# Learned estimates of DFT results for possibly hypothetical materials

| Compound | Space group | Functional | Plasma frequency [eV] |
|---|---|---|---|
| Y5Pb2B8 | P4_2/mmc, no. 131 | ML-r2SCAN | 2.85 |
| YTiPt6 | P4/mmm, no. 123 | ML-r2SCAN | 3.54 |
| Ta6CoAs2 | P-62m | ML-r2SCAN | 3.14 |
| Co5Mg6Ga | Immm | ML-r2SCAN | 2.88 |
| La3Ca5 | Cmcm, no. 63 | ML-r2SCAN | 1.51 |
| FeRuAl2 | P4/mmm, no. 123 | ML-r2SCAN | 3.60 |
| La4RhZn3 | P4/mmm, no. 123 | ML-r2SCAN | 3.72 |
| Sr3CaRhO6 | R-3c, no. 167 | ML-r2SCAN | 1.00 |
| Al2Cu4NiPt | P-3m1, no. 164 | ML-r2SCAN | 6.17 |
| La6Hf2AsSe3 | C2/m, no. 12 | ML-r2SCAN+rVV10 | 1.95 |
| SmY12Al2Si4C4 | P-6m2, no. 187 | ML-r2SCAN | 1.97 |
| SrFeAgSn2 | Imm2, no. 44 | ML-r2SCAN | 2.67 |
| MgMn2Al4In2Au24 | Pmma, no. 51 | ML-r2SCAN | 5.09 |
| Nb3Mn2Ru | P4/mmm | ML-r2SCAN | 4.30 |
| Ca2BePt4As3 | P6_3/m, no. 176 | ML-r2SCAN | 3.10 |
| Pt8CoRhPd2 | P2/m, no. 10 | ML-r2SCAN | 5.29 |
| YbAuSi | Imm2 | ML-r2SCAN | 2.68 |
| MoPd4Pt3 | Pmmn, no. 59 | ML-r2SCAN | 3.58 |
| Sc2Ti5MoN8 | C2/m, no. 12 | ML-r2SCAN | 4.16 |
| LiAl2Ir5Rh4 | P-1 | ML-r2SCAN | 3.48 |
| Sc6AsS4 | Cmcm | ML-r2SCAN | 2.37 |
| Au5GaAl | P4_2/mcm, no. 132 | ML-r2SCAN | 7.24 |
| Pd9GaSn2 | P2_1, no. 4 | ML-r2SCAN | 3.22 |
| Gd2TiZnAs2O2 | P-4m2, no. 115 | ML-r2SCAN | 2.09 |